crystal; space group; theory; bandwidth of spin-wave excitations [meV]
GdBi2O4Cl; P4/mmm; ML-r²SCAN; 0.36